Learned estimates of DFT results for real and hypothetical materials.

formula  symmetry  method  linear-in-k valence-band spin-splitting parameter [eV Å]
MgBaSi2O6  No. 15  ML-r2SCAN + SOC  0.000
Te2H2RhNF14  P21/c  ML-r2SCAN + SOC  0.000
Fr2YBiTe4  No. 10  ML-r2SCAN + SOC  0.000
LaScO2Te  No. 11  ML-r2SCAN + SOC  0.000
GdScTeO6  C2/c  ML-r2SCAN + SOC  0.000
Ga2Te2S  Imm2  ML-r2SCAN + SOC  0.403
SrHfSe3  Pnma  ML-r2SCAN + SOC  0.000
Y2SnTe4  No. 12  ML-r2SCAN + SOC  0.000
Se2SiO4  No. 139  ML-r2SCAN + SOC  0.000
Ag3AlSe3  P21/c  ML-r2SCAN + SOC  0.000
ZnIn2SiAs4  I-42m  ML-r2SCAN + SOC  0.126
Sr2InTaO6  P21/c  ML-r2SCAN + SOC  0.000
LiY2AgCl12  No. 15  ML-r2SCAN + SOC  0.000
C11H15Bi3O6  P-1  ML-r2SCAN + SOC  0.000
LaSbTeSeO6  P1  ML-r2SCAN + SOC  0.123
SiGe3Te4SeS3  No. 2  ML-r2SCAN + SOC  0.075
Cs2KGdCl6  No. 225  ML-r2SCAN + SOC  0.000
Ca5Ce4Th6O25  No. 15  ML-r2SCAN + SOC  0.000
NaBi(NO3)Cl3  No. 173  ML-r2SCAN + SOC  0.086
K2MgBe2Se4  C2/m  ML-r2SCAN + SOC  0.000
C12H10I2NNaO5  No. 8  ML-r2SCAN + SOC  0.135
AuBS2  Cm  ML-r2SCAN + SOC  0.257
C34H26O4  P-1  ML-r2SCAN + SOC  0.000
PuAgF5  No. 15  ML-r2SCAN + SOC  0.000